Values estimated by a neural network for real and hypothetical materials.

Calculations on S17H15P5O2 in P3, trigonal with ML-r2SCAN+rVV10 yield an electron band mass of 4 mₑ.
With ML-r2SCAN+U, we obtain for MgNiCo2O6 in P-1 an electron band mass of 6 mₑ.